None of the values below was calculated or measured; each is a machine-learned estimate of what the named method would yield. Some random noise has been added.

For interstitial O bound to a vacancy decorated with four Si on adjacent substitutional sites in diamond-cubic Ge, the estimated hybrid DFT (HSE06) interstitial trapping energy (energy before capture minus energy after, neutral charge states throughout) is 2.7 eV.
Within the estimated hybrid DFT (HSE06) approximation, the complex binding energy for neutral pair from neutral constituents (positive means attraction) for Li_i–F_Ge in zinc blende Si0.5Ge0.5 (F-43m, an ordered alloy) takes the value about 1.2 eV.
Estimated r2SCAN+rVV10 | NiAl(110) on WB(112) with Cl at a coverage of 0.55 ML trapped beneath the film (remark: this method has passed no lab check, and failed one on pairs that react) | work of separation | 0.5 J/m2
The estimated DFT (r2SCAN) dopant segregation energy (best interface site relative to the semiconductor interior, negative if the interface is preferred) for interstitial Cl at the plane of contact between a-Lu0.8Nb0.2O1.7 and Ge(001) (remark: an idealized interface; a learned potential made the glass) is -4.00 eV.
The value we adopt for the estimated hybrid DFT (HSE06) binding energy (positive if they attract) (between neutral defects) of the W-In pair (W_i–In_Si) in zinc-blende Si0.5Ge0.5 (modeled as an ordered alloy) is about 1.1 eV.
According to estimated DFT (r2SCAN), the segregation energy (negative when the best interface site is more stable than a site inside the semiconductor) for one Sn atom in place of a host Ge atom at the Ge(110) face beneath a layer of W (bcc) (remark: an idealized interface) equals -0.1 eV.
In the case of the TiAl(101)/Al-terminated Ti2AlN(0001) boundary decorated with N at an areal density of 10.3 nm^-2 (remark: this method has passed no lab check, and failed one on pairs that react), the relaxed work of separation from estimated r2SCAN+rVV10 is about 2.1 J/m2.
Density functional theory with estimated hybrid DFT (HSE06) puts the binding energy of the complex for neutral pair from neutral constituents (> 0 is attractive) for Zn at the B position adjacent to a B self-interstitial in cubic boron nitride (No. 216) at about 4.13 eV.
Checked the estimated hybrid DFT (HSE06) defect binding energy (pair and separate parts all uncharged, positive means bound) for one Sc atom adsorbed on the sheet adjacent to the Co_Mo substitutional defect in MoS2 monolayer and got 3.50 eV.
Evaluating the minimum segregation energy (interface minus semiconductor interior, at the most favourable site) for the Nb2Se (relaxed from COD 2106860)/Si(001) interface with O at an interstitial site (remark: an idealized interface) with estimated DFT (r2SCAN) gives about -1.5 eV.
We consider interstitial Li at the interface of a-Ga2O3 on Si3Ge(001) (remark: an idealized interface; a learned potential made the glass), for which the estimated DFT (r2SCAN) bulk-to-interface transfer energy (dopant energy at the best interface site minus that in the semiconductor) is about -2.29 eV.
The estimated hybrid DFT (HSE06) functional places the pair binding energy (energy cost of separating the pair) for neutral defects for the V_{Se}–N_{i} center in zinc-blende ZnSe (F-43m, #216) at about 5.5 eV.
At the estimated DFT (r2SCAN) level, the best-site segregation energy for the C_i defect at an interface site in the Tl/Si(001) stack (remark: an idealized interface) is -1.94 eV.
